Estimates, from a fitted model

Columns: ML-estimated volume per atom [Å³ per atom]; ML-estimated thermal conductivity [W/m·K]
Bi6O20SrV4 = 14.59 1.31
Br2C4CoFe2N4 = 17.68 2.77
CdCuC4N4O4 = 15.61 2.09
CsSnSN = 26.4 2.10
ClSn3Zn = 27.6 9.7
ClPr3Se8Si2 = 25.5 0.69
Cl2Dy4S5 = 22.8 1.20
Ca3Ir2O9Sm = 12.58 2.75